Surrogate-model predictions

P4/mmm MnAl(201)/Fm3̄m LiCl(100) interface
functional: estimated r2SCAN+rVV10
remark: this method failed a lab check: work of separation
work of separation: 0.4 J/m²

C2/m MnPS3(001) on 6H SiC(0001)B
functional: estimated r2SCAN+rVV10
work of separation: 0.8 J/m²

Pnma SrH₂(001)/Pmn2₁ Cu₂CdSiSe₄(010) interface
functional: estimated r2SCAN+rVV10
work of separation: 1 J/m²

P4/mmm TiAlN₂(001) [rock salt (100)]/P2₁/c Ba₂TiO₄(001) interface
functional: estimated r2SCAN+rVV10
remark: this method failed a lab check: work of separation
work of separation: 1.3 J/m²

I4/mmm TaNi₂(110)/Pm3̄m NbIr₃(100) interface
functional: estimated r2SCAN+rVV10
work of separation: 5.5 J/m²

P4/mmm FePt(001)/I4/mmm MoSi₂(001) interface
functional: estimated r2SCAN+rVV10
work of separation: 4.7 J/m²

Fm3̄m Pt(111)/I4/mcm Nb₅Si₃(110) interface
functional: estimated r2SCAN+rVV10
work of separation: 5.3 J/m²

Im3̄m Cr(100)/P3̄m1 SrZn₂P₂(0001) interface
functional: estimated r2SCAN+rVV10
remark: this method failed a lab check: work of separation
work of separation: 2.1 J/m²

P6/mmm CoSn(0001)/Fm3̄m La(110) interface
functional: estimated r2SCAN+rVV10
work of separation: 3.2 J/m²

P6/mmm CoSn(0001)/Pm3̄m Sc₃InN(110) interface
functional: estimated r2SCAN+rVV10
work of separation: 2.7 J/m²

Fm-3m ZrN(100) on Pm-3m Sc3InN(110)
functional: estimated r2SCAN+rVV10
work of separation: 1.7 J/m²

I-42d AgAlS2(101) on F-43m ZnTe(110)
functional: estimated r2SCAN+rVV10
work of separation: 0.6 J/m²

anatase-structured TiO₂(101)/CuPd(110) interface
functional: estimated r2SCAN+rVV10
remark: this method failed a lab check: a work of adhesion's change between two substrates
work of separation: 1 J/m²

I4/mmm HfH₂(112)/R3̄ SbI₃(101̄1) interface
functional: estimated r2SCAN+rVV10
remark: this method failed a lab check: work of separation
work of separation: 1.3 J/m²

Pbcn Rh₂S₃(001)/P4₂/mnm GeO₂(110) interface
functional: estimated r2SCAN+rVV10
work of separation: 0.9 J/m²

Fm3̄m MgO(100)/R3̄m CuGaO₂(112̄0) interface
functional: estimated r2SCAN+rVV10
work of separation: 0.9 J/m²

Pnma Cr₃C(001)/P4/mmm CoPt(101) interface
functional: estimated r2SCAN+rVV10
work of separation: 5 J/m²

Pm3̄m TbZn(110)/R3̄m B₆P(101̄1) interface
functional: estimated r2SCAN+rVV10
remark: this method failed a lab check: work of separation
work of separation: 3.3 J/m²

ZnO(112̄0)/Li(110) interface
functional: estimated r2SCAN+rVV10
remark: this method failed a lab check: a work of adhesion's change between two substrates
work of separation: 1.8 J/m²

P3̄m1 SrZn₂P₂(0001)/Fm3̄m Li₂Te(111) interface
functional: estimated r2SCAN+rVV10
work of separation: 0.6 J/m²

F4̄3m InP(110)/I4/m Ba₂CaWO₆(112) interface
functional: estimated r2SCAN+rVV10
work of separation: 0.9 J/m²

P63/mmc PtSb(10-10) on P-3m1 La2O2Se(0001)
functional: estimated r2SCAN+rVV10
remark: this method failed a lab check: work of separation
work of separation: 0.5 J/m²

P3̄m1 Ta₂C(0001)/I4/mcm CoSn₂(100) interface
functional: estimated r2SCAN+rVV10
work of separation: 3.2 J/m²

C49-structured TiSi₂(111)/Re(0001) interface
functional: estimated r2SCAN+rVV10
remark: this method has passed no lab check, and failed one on pairs that react
work of separation: 4 J/m²